Task: estimate the ML-r2SCAN+rVV10 with HSE06 band edges result for an Ag-on-Tl antisite defect in TlAgSe (space group Pnma) (growth conditions giving the lowest defect formation energy) (remark: further charges may be stable).
Answer: formation energy with Fermi level in mid gap 0.52 eV

Q: What does ML-r2SCAN+rVV10 give for the (017) surface of Mn4Al (space group Immm)?
A: The work function is 4.40 eV.

Q: What does ML-r2SCAN with hybrid band edges give for the amorphous TaYO4/SiGe interface (remark: a learned potential made the glass; this method failed a lab check)?
A: The electron barrier is 1.58 eV.

Task: estimate the ML-HSE06 + spin-orbit coupling result for the In0.9375Ga0.0625As0.875Sb0.125–GaSb heterointerface on AlSb(110) (remark: this method failed a lab check).
Answer: electron barrier from the first layer into the second 0.86 eV